Surrogate-model predictions

Crystal	Method	Remark	Work of separation [J/m²]
NiAl(110)/Ti-terminated CaTiO3(010)	estimated r2SCAN+rVV10	this method failed a lab check: a work of adhesion's change between two substrates	1.11
Pm-3n Nb3Pt(111) on P63/mmc Sm(0001)	estimated r2SCAN+rVV10	-	3.43
film of Imm2 Cu2SnTe3(101) on Pm-3m ScRh3(100)	estimated r2SCAN+rVV10	-	2.83
film of P4132 Ta3Al2C(100) on Fm-3m Co(100)	estimated r2SCAN+rVV10	-	4.49
Fm-3m NdS(100) on Pnma ZrPtGe(001)	estimated r2SCAN+rVV10	-	1.95
film of Cmcm ScGe(111) on C2/c SrAl4O7(110)	estimated r2SCAN+rVV10	this method failed a lab check: work of separation	1.63
film of Pm-3m TiIr3(110) on Pm-3m Cu3Au(110)	estimated r2SCAN+rVV10	-	4.95
film of P6/mmm SrPd5(0001) on Cmcm SrSn(001)	estimated r2SCAN+rVV10	-	2.66
film of P-62m Pd2Si(0001) on Fm-3m NiSi2(111)	estimated r2SCAN+rVV10	-	2.99
film of P6/mmm SrAg5(0001) on Pcca BiGaO3(010)	estimated r2SCAN+rVV10	this method failed a lab check: work of separation	1.49
I4/mcm TiSb2(101) on Cmcm TaB(111)	estimated r2SCAN+rVV10	-	2.87
Cmc21 Ag5SbS4(110) on P-3m1 SrMg2As2(0001)	estimated r2SCAN+rVV10	-	0.66
film of Fm-3m Fe3Al(110) on Pmmn CuTe(001)	estimated r2SCAN+rVV10	-	1.32
film of Fd-3m MgRh2O4(110) on Ima2 Ca2Ga2O5(010)	estimated r2SCAN+rVV10	-	1.73
film of Fm-3m LaMg3(100) on Cmcm TiSi2(021)	estimated r2SCAN+rVV10	-	2.22
AgMg(110)/Si-terminated V3Si(111)	estimated r2SCAN+rVV10	this method has passed no lab check, and failed one on pairs that react	2.27
film of Ccce AuSn4(010) on P21/m Ta2Se3(10-1)	estimated r2SCAN+rVV10	-	0.45
film of P-3m1 Sc2C(0001) on I41/amd Mg2NF(001)	estimated r2SCAN+rVV10	this method failed a lab check: work of separation	1.41
film of R-3m Sb(0001) on I-42m Cu2CdSiTe4(110)	estimated r2SCAN+rVV10	this method failed a lab check: work of separation	0.35
Ce(001)/KBr(001)	estimated r2SCAN+rVV10	this method failed a lab check: a work of adhesion's change between two substrates	0.36
Pm-3n V3Ge(100) on Fm-3m ThGe(100)	estimated r2SCAN+rVV10	-	2.49
film of P4/mmm FePt(001) on Pm-3m CoAl(110)	estimated r2SCAN+rVV10	-	4.55
I4/mmm TiGa3(112) on Pm-3m HoMg(110)	estimated r2SCAN+rVV10	-	2.39
film of R-3m B13C2(0001) on P63/mmc Nb4AlC3(0001)	estimated r2SCAN+rVV10	-	5.18